Estimates, from a fitted model

# ML-estimated enthalpy of formation [eV/atom]; ML-estimated melting point [K]; ML-estimated bulk modulus [GPa]; ML-estimated Debye temperature Θ_D [K]
Ca3O4 -2.89 1900 108 550
Ce₃Mn₀.₂Co₀.₈O₀.₈₇ -1.22 1100 58 190
Be4WO7 (space group F-43m) -2.76 1800 187 700
DyCo0.6Rh0.4S2.985 -1.40 1500 92 310
Cs₈Na₃Er₃Mn₂F₂₄ -3.44 1100 44.9 260
VH9N2O4 -0.95 540 25.8 400
Ba₂CuMoO₆ -2.43 1800 113 360
TmV₇O₁₉ -2.52 1200 69 410
PdH₂ -0.03 830 123 320
RbGaI₄ -1.01 630 10.5 110
Er₅Pt₃ (space group P6₃/mcm, No. 193) -1.07 1900 98 170
LiN₀.₈₃₇As₀.₀₉₃ (space group Fm3̄m, No. 225) -0.45 980 59 620
K₃PrBr₆ -2.13 910 14.1 150
Cu₃Bi 0.06 940 91 220
Co1.73Al1.27O4 -2.30 2200 218 630
Te2SiH4S10 -0.22 520 16.6 220
Se0.97Te0.03 0.02 500 15.0 150
Hf3Al22 -0.20 1300 90 430
Ta6O13 -2.88 2300 242 480
Ca₃Al₅Cu₁₄ -0.25 1200 95 350
MgPb₃Cl₈ -1.43 750 28.4 160
Br3GaLa4N2S3 -2.09 1500 51 230
Cs₂PbBr₄.₃Cl₁.₇ -1.41 700 11.2 110
IrTi₂F₁₂ -2.86 630 19.4 260